Neural-network predictions for possibly hypothetical materials.

[ML-r2SCAN+D3] a-Ge–As–Se–S (28 at.% Ge, 10 at.% As, 6 at.% Se and 56 at.% S) (remark: a learned potential made the glass): formation energy = -0.22 eV per atom